{"compound": "Ca₄Ag₂O₇", "space_group": "P2₁/c, #14", "method": "ML-DFT-r2SCAN", "r2SCAN electronic dielectric constant": 5.81}
{"compound": "AgMgF3", "space_group": "Pnma", "method": "ML-DFT-r2SCAN", "r2SCAN electronic dielectric constant": 2.56}
{"compound": "SnC6As2H18Cl4", "space_group": "P21/c", "method": "ML-DFT-r2SCAN", "r2SCAN electronic dielectric constant": 3.09}
{"compound": "Nd₃NbO₇", "space_group": "Cmcm, #63", "method": "ML-DFT-r2SCAN", "r2SCAN electronic dielectric constant": 4.65}
{"compound": "Zn₂SnSe₄", "space_group": "I4̄, #82", "method": "ML-DFT-r2SCAN", "r2SCAN electronic dielectric constant": 7.36}
{"compound": "BaAcCrTiO₆", "space_group": "P2₁/m, #11", "method": "ML-PBE0", "electronic part of the relative permittivity (εel)": 5.04}
{"compound": "Pr₄GePbSe₄S₄", "space_group": "Cmcm, #63", "method": "ML-DFT-r2SCAN", "electronic part of the relative permittivity (εel)": 9.0}
{"compound": "SrFe₂(P₂O₇)₂", "space_group": "P31c, #159", "method": "ML-DFT-HSE06", "electronic part of the relative permittivity (εel)": 2.96}
{"compound": "Ga₄Sn₃GeO₁₄", "space_group": "P2₁/c, #14", "method": "ML-DFT-r2SCAN", "electronic part of the relative permittivity (εel)": 3.96}
{"compound": "C₁₆H₁₄N₄OS", "space_group": "P1̄, #2", "method": "ML-DFT-HSE06", "electronic part of the relative permittivity (εel)": 3.10}
{"compound": "Li₁₆Mg₇ZnGe₈Se₄O₂₈", "space_group": "P1̄, #2", "method": "ML-DFT-r2SCAN", "electronic part of the relative permittivity (εel)": 3.31}
{"compound": "BiZnO(AsO₄)", "space_group": "P2₁/c, #14", "method": "ML-r²SCAN+U and HSE06", "electronic part of the relative permittivity (εel)": 3.83}